Predictions of a model fitted to DFT for materials that may not exist (not first-principles results):

We ran ML-r2SCAN with HSE06's shift on amorphous Si88Y12 oxynitride with 81% N (remark: a learned potential made the glass; this method failed a lab check) and found that its estimated Tauc gap energy E$_T$ is 4.42 eV.
When Cu$_2$ZnSiTe$_3$S (#1) is calculated with ML-r2SCAN+rVV10, the average LTC at room temperature excluding isotope scattering, from r2SCAN Boltzmann transport calculations is 6.0 W m⁻¹ K⁻¹.